Surrogate-model predictions

monoclinic HfO2, nearest-neighbor pair of interstitial nitrogen and tin substituting for hafnium by ML-predicted HSE06 → binding energy for all-neutral constituents 0.17 eV
4H-SiC (P63mc), S on the Si sublattice in the first coordination shell of a single Ga atom replacing Si by ML-HSE06 → neutral complex dissociation energy 2.74 eV
beta-Ga2O3 (C2/m), one Ta atom in place of a host Ga atom and an extra O atom between lattice sites on neighbouring sites by surrogate HSE06 → binding energy (positive if they attract) (Ta_Ga(+2) + O_i(-2) → Ta_Ga–O_i(0)) 2.87 eV